Surrogate-model predictions

Formula; System; Method; Remark; Result
ferroelectric orthorhombic HfO2; As on Hf's site next to Li on Hf's site; ML-predicted HSE06; shallow levels aren't counted; transition level below conduction band (+1/0) 5.02 eV
wurtzite ZnO; La_Zn-Cu_i complex; estimated HSE06; shallow levels aren't counted; distance of the +3/+2 level below the conduction band 2.19 eV
α-quartz SiO2; C in place of one Si atom paired with Ca at a Si site; ML-predicted HSE06; shallow levels aren't counted; transition level below conduction band (+2/+1) 7.34 eV
beta-Ga2O3; C_O-P_Ga pair; ML-predicted HSE06; shallow levels aren't counted; charge transition level (+2/+1) below the conduction band minimum 1.49 eV